At the ML-r2SCAN level, the Ga-Sn compound GaSn2 (C2/m) shows a predicted band gap Eg of 0.0 eV.
According to ML-r²SCAN+rVV10, a bilayer of Ag2IF(H2O) (remark: this method failed a lab check) has an interfacial work of separation of 0.57 J/m^2.
At the ML-r²SCAN+rVV10 with HSE06 band edges level, Ru(0001)/ML PdSe2 (remark: this method failed a lab check) shows an n-type SBH of 1.1 eV.
At the ML-r2SCAN level, Sc3SbN2 (P63/mmc) shows a heat of formation of -1.7 eV/atom.